Estimates for ideal, clean interfaces

crystal, method, remark, work of separation [J/m²]
Pmmn Cu3Al(100) on R-3m PtCoO2(0001), ML-estimated r²SCAN+rVV10, -, 5.3
GdGaO3(110) covered by Ru(0001), ML-estimated r²SCAN+rVV10, this method failed a lab check: work of separation, 1.7
δ-NbN(100) covered by V3S(110), ML-estimated r²SCAN+rVV10, -, 3.8
WC(10-10) covered by MnGa(001), ML-estimated r²SCAN+rVV10, -, 4.7
Pm-3m HfIr3(110) on Pm-3m LaMg(100), ML-estimated r²SCAN+rVV10, -, 4.1
AlN(0001)B covered by TmIn3(111), ML-estimated r²SCAN+rVV10, this method failed a lab check: work of separation, 2.8
Al4C3(0001) covered by ε-GaSe(0001), ML-estimated r²SCAN+rVV10, -, 0.3
Ag2BaSnSe4(001) covered by HfO2(010) (Pbca), ML-estimated r²SCAN+rVV10, -, 1.2
Cr(111) covered by Co2MnGa(111), ML-estimated r²SCAN+rVV10, -, 5.5
WB(112) covered by cubic TaN(100), ML-estimated r²SCAN+rVV10, -, 3.6
W2C(010) covered by NdHg(111), ML-estimated r²SCAN+rVV10, -, 3.5
TlSbTe2(01-12) covered by Ni3Sn4(001), ML-estimated r²SCAN+rVV10, this method failed a lab check: work of separation, 0.9
SrCl2(111) covered by LiZn(111), ML-estimated r²SCAN+rVV10, this method failed a lab check: work of separation, 0.3
Fm-3m ErAs(100) on Fm-3m Al(111), ML-estimated r²SCAN+rVV10, -, 1.1
PtCoO2(0001) covered by Cu2GeTe3(101), ML-estimated r²SCAN+rVV10, -, 3.3
Al(001) on ZnO(11−20) (wurtzite structure), ML-estimated r²SCAN+rVV10, this method failed a lab check: a work of adhesion's change between two substrates, 1.9
Ti6O(0001) covered by TiAl(101), ML-estimated r²SCAN+rVV10, -, 4.4
MgPd(110) covered by Y2BiO2(103), ML-estimated r²SCAN+rVV10, -, 1.4
Re(0001)/Ni2B(112) (CuAl2 structure) stack, ML-estimated r²SCAN+rVV10, "this method has passed no lab check, and failed one on pairs that react", 5
Fm-3m Th(100) on Fd-3m LaRh2(110), ML-estimated r²SCAN+rVV10, -, 3.7
Pm-3m YPd3(110) on I4/mmm In(001), ML-estimated r²SCAN+rVV10, -, 3.1
Fm-3m NbN(100) on P-3m1 Ag2BaS2(0001), ML-estimated r²SCAN+rVV10, this method failed a lab check: work of separation, 1
CaO(100) covered by TlCl(100), ML-estimated r²SCAN+rVV10, -, 0.3
Ag(111) on BaO-ended BaSnO3(001) (cubic perovskite structure), ML-estimated r²SCAN+rVV10, this method failed a lab check: a work of adhesion's change between two substrates, 0.6